Estimates, from a fitted model

Columns: ML-estimated Debye characteristic temperature [K]; ML-estimated enthalpy of formation from the elements [eV/atom]; ML-estimated compression modulus [GPa]
Fe2.755GePt0.145Te2, 212 -0.17 46
Co8B3P2, 476 -0.39 210
In0.9Hg0.1, 111 -0.05 42
ErPd2P1.18Ge0.82, 275 -0.9 130
Ag2Bi, 162 0.06 73
BiPdAs, 210 -0.30 100
LaSb2MoPt5, 197 -0.64 160
Ba2Co2NiSe2O2, 234 -1.5 65
SmRu4Ge12, 356 -0.33 130
LaSr0.3Ba0.7NiO4, 362 -2.7 120
YbGa2Rh, 229 -0.78 110
LiSb, 217 -0.44 29
LiDyS2, 312 -2.1 51
Mg1.01Co0.495Ni0.4455O0.0495, 392 -0.18 90
SnP2Cu, 303 -0.12 77
Cs2NaPbO4, 192 -1.4 37